BeCoTeAs4 (No. 146) by ML-DFT (r2SCAN) => isotopically pure average lattice thermal conductivity at room temperature (r2SCAN, BTE) 15 W/(m·K)
K2Rb4Li3P3 (No. 121), 300 K by ML-r2SCAN+rVV10 => monoisotopic lattice thermal conductivity 0.8 W/(m·K)